NaVH2Cl8 (P-1); ML-r2SCAN + SOC; magnitude of the valence-band spin splitting: 0.0 meV
Tl9Cr5F24 (P1); ML-r2SCAN+U; ρ: 6.7 g/cm^3
PdF3 (P321), at 300 K; ML-r2SCAN meta-GGA; wavenumber below which vibrational modes carry 90% of the heat current: 125 cm-1
Ba3Te2Se (Immm), at 300 kelvin; ML-r2SCAN+rVV10; lattice thermal conductivity including grain-boundary scattering (100 nm grains): 3.3 W/m·K